Calculated results with some random noise added

monoclinic hafnium oxide (space group P2₁/c), V_Hf–W_Hf complex / approximate HSE06 (remark: W_Hf–v_Hf(+2) can rearrange into a lower defect; the host may rearrange around W_Hf–v_Hf(+2); a lower state of W_Hf–v_Hf(+2) may be missing; W_Hf–v_Hf can rearrange into a lower defect; the host may rearrange around v_Hf(0)) / association energy (> 0 is attractive) for (W_Hf–V_Hf)²⁺ from W_Hf²⁺ + V_Hf⁰ -0.18 eV